{"compound": "La3Co2Ag2", "space_group": "Cmmm", "method": "ML-r2SCAN", "absorption cross section per unit volume of a small sphere in water from 400 to 700 nm [μm²/μm³]": 19}
{"compound": "monoclinic InZnZr3", "space_group": "No. 11", "method": "ML-r2SCAN", "absorption cross section per unit volume of a small sphere in water from 400 to 700 nm [μm²/μm³]": 14}
{"compound": "monoclinic Al2Au4Hf3", "space_group": "No. 12", "method": "ML-r2SCAN", "absorption cross section per unit volume of a small sphere in water from 400 to 700 nm [μm²/μm³]": 16}
{"compound": "tetragonal PdCoMn2", "space_group": "No. 123", "method": "ML-r2SCAN", "absorption cross section per unit volume of a small sphere in water from 400 to 700 nm [μm²/μm³]": 15}
{"compound": "orthorhombic Ag2CuPd", "space_group": "No. 51", "method": "ML-r2SCAN", "absorption cross section per unit volume of a small sphere in water from 400 to 700 nm [μm²/μm³]": 25}
{"compound": "tetragonal Pd2InYLaSr4", "space_group": "No. 85", "method": "ML-r2SCAN+rVV10", "absorption cross section per unit volume of a small sphere in water from 400 to 700 nm [μm²/μm³]": 32}
{"compound": "monoclinic Pd2NiSb4", "space_group": "No. 12", "method": "ML-r2SCAN", "absorption cross section per unit volume of a small sphere in water from 400 to 700 nm [μm²/μm³]": 14}
{"compound": "Mg3Ga23NiRu9", "space_group": "P-42m", "method": "ML-r2SCAN", "absorption cross section per unit volume of a small sphere in water from 400 to 700 nm [μm²/μm³]": 9}
{"compound": "trigonal In2Li7", "space_group": "No. 164", "method": "ML-r2SCAN", "absorption cross section per unit volume of a small sphere in water from 400 to 700 nm [μm²/μm³]": 32}
{"compound": "tetragonal RuAu4Hf5", "space_group": "No. 123", "method": "ML-r2SCAN", "absorption cross section per unit volume of a small sphere in water from 400 to 700 nm [μm²/μm³]": 22}
{"compound": "orthorhombic MnNb3C", "space_group": "No. 63", "method": "ML-r2SCAN", "absorption cross section per unit volume of a small sphere in water from 400 to 700 nm [μm²/μm³]": 12}
{"compound": "Ti2V16W7S2", "space_group": "C2/m", "method": "ML-r2SCAN", "absorption cross section per unit volume of a small sphere in water from 400 to 700 nm [μm²/μm³]": 10}